Source of all values: a machine-learned model estimating the named method's output, not calculations or measurements. Some random noise has been added.

For SiGe, ordered as zinc blende (the real alloy is random) in which a vacancy on the Si sublattice has captured interstitial Pt, the binding energy (drop in energy from two distant neutral defects to one neutral pair) at the ML-HSE06 level of theory is 3.4 eV.
For a pair of adjacent defects in germanium comprising an interstitial Zr atom and the P-on-Ge substitution, the neutral complex binding energy at the ML-HSE06 level of theory is 1.0 eV.
Method: ML-HSE06; property: binding energy (drop in energy from two distant neutral defects to one neutral pair); structure: a pair of adjacent defects in SiGe, ordered as zinc blende (the real alloy is random) comprising a single Y atom replacing Ge and O occupying one Ge site; value: about 3.71 eV.
For the trap binding energy (last interstitial only, all species neutral, positive if trapped) for O at an interstitial site added to a vacancy with two B on neighbouring lattice sites in silicon, the ML-HSE06 value is 2.43 eV.
Here the neutral-interstitial binding energy for the Nb_i defect held at a vacant site bordered by two Te in substitutional positions in Si is given by ML-HSE06 as 1.9 eV.
